Estimates, from a fitted model

For each compound: ML-estimated electrical resistivity ρ [μΩ·cm]; ML-estimated θ_D [K]
Ce<sub>3</sub>In<sub>0.7</sub>Sc<sub>0.3</sub>O<sub>0.87</sub>: 110 209
Ba<sub>4</sub>In<sub>2</sub>N (space group No. 141): 290 154
Ce<sub>4</sub>RuB<sub>13</sub>: 90 555
CdBi2: 100 114
LaSbPd: 150 225
CrInAu: 90 204
Ga9NiYb: 32 275
GdAl1.8Si0.2: 100 361
ScFeSn: 170 335
EuCu<sub>2</sub>Mg<sub>2</sub>: 25 231
Ni<sub>2</sub>B<sub>2</sub>Ir: 58 391
CaOs4As12: 732 350
Li(NiSe)<sub>2</sub>: 120 236
ErRh3Cu (space group Pm-3m): 31 308
Pd(MnAl)2: 63 377
Ta0.73Mo0.27: 17 284